Compound; Symmetry; Theory; Remark; Result
MnGe6Se8; I4/m, No. 87; ML-HSE06; -; estimated E_g 0.57 eV
Hf2Ga3/Ge(110) Schottky contact; -; ML-r²SCAN; -; interface energy E_int 0.79 J/m^2
Au3Hf gate on amorphous HfO2, with 4.5 O/nm² at the interface; -; ML-r²SCAN; a learned potential made the glass; unrelaxed work of separation 4.23 J/m^2
crystalline Au3NbN4 gate on amorphous HfO2; -; ML-r²SCAN; "a learned potential made the glass; this method failed a lab check"; effective gate work function φ_m,eff 4.44 eV